Estimated by a model fitted to DFT

Compound	Theory	Remark	Work per unit area to separate the interface into two free surfaces [J m⁻²]
Nb4AlC3 (0001) grown on TaO2 (110)	ML-estimated r2SCAN+rVV10	-	2.88
Rh (110) grown on tetragonal BaTiO3 (210)	ML-estimated r2SCAN+rVV10	this method failed a lab check: work of separation	1.92
P-6m2 MoP(10-10) on P63/mcm Y5Si3(10-10)	ML-estimated r2SCAN+rVV10	-	2.97
WB2 (0001) grown on LaMg (111)	ML-estimated r2SCAN+rVV10	-	3.01
Pd (111) grown on cubic CuI (111)A	ML-estimated r2SCAN+rVV10	this method failed a lab check: work of separation	1.2
Gd3BiO3 (001) grown on MoSe2 (0001)	ML-estimated r2SCAN+rVV10	-	0.66
CuGaS2 (101) grown on rhombohedral LaAlO3 (10-14)	ML-estimated r2SCAN+rVV10	-	1.02
Nb (110) grown on AlTaO4 (010)	ML-estimated r2SCAN+rVV10	this method failed a lab check: work of separation	2.03